Every entry in this file is a machine-learned estimate of what the listed functional would return, not a calculated or measured result. Some random noise has been added.

The binding energy of the complex (neutral pair from neutral constituents, isolated defects minus complex) for Mn on W's site next to Sb on S's site in 2H-WS2 (P63/mmc), according to estimated HSE06 hybrid DFT, is about 0.8 eV.
The estimated HSE06 hybrid DFT functional places the association energy (positive means attraction) for neutral pair from neutral constituents for the Cu_Ge–Moᵢ center in Ge at 1.6 eV.
Within the estimated r2SCAN meta-GGA approximation, the segregation energy (final minus initial energy as the dopant leaves the semiconductor interior for the best interface site) for an interstitial copper atom at the Si(100) face beneath a layer of Pt3Ga (remark: an idealized interface) takes the value -1.45 eV.
If estimated r2SCAN meta-GGA is used for In(101)/B-terminated aluminium diboride-type VB2(0001) with a sheet density of 4.3e14 fluorine atoms per cm² between film and substrate (remark: not checked against measurements), the resulting relaxed work of separation is 1.2 J/m².
Q: What is the estimated HSE06 hybrid DFT pairing energy (> 0 is attractive) for neutral defects for the Sb–F complex (Sb(C)–F(i)) in 4H-SiC? A: 3.01 eV.
Q: What is the estimated r²SCAN+rVV10 relaxed separation work (lower of the values for leaving the impurity on the film or on the substrate) for Ag(111) on ZrO2(-111) (baddeleyite type) with 3.8e14 atoms/cm² of boron trapped beneath the film (remark: this method failed a lab check: a work of adhesion's change between two substrates)? A: 1.0 J/m².
In estimated HSE06 hybrid DFT, the binding energy E_b (isolated defects minus complex) for neutral defects associated with Na on Ge's site next to Sr on Si's site in zinc-blende SiGe (F-43m, an ordered alloy) is 3.3 eV.
Within the estimated r2SCAN meta-GGA approximation, the energy of segregation (dopant at the optimal interface site minus dopant in the semiconductor) for the carbon interstitial sitting between the Hf3Si2 film and the Si(111) surface (remark: an idealized interface) takes the value -2.9 eV.
The estimated HSE06 hybrid DFT result for the binding energy (positive if they attract) (between neutral defects) of interstitial Na next to interstitial Ni in diamond cubic Si (Fd-3m) is 0.9 eV.
Question: For matlockite-type BiOCl(001) covered first with 11.9 atoms of phosphorus per square nanometre and then with Pt(001) (remark: this method failed a lab check: a work of adhesion's change between two substrates), what is the relaxed interfacial work of separation in estimated r²SCAN+rVV10? Answer: about 0.6 J/m².
Based on estimated r2SCAN meta-GGA, the interface segregation energy for a single scandium interstitial placed at the CoSi (FeSi type)-on-Si(111) interface (remark: an idealized interface) is estimated at -2.9 eV.
For the binding energy of the complex (neutral defects, energy cost of separating the pair) of the Nb_i-Ru_Sn associate in tetragonal SnO, estimated HSE06 hybrid DFT yields 3.8 eV.
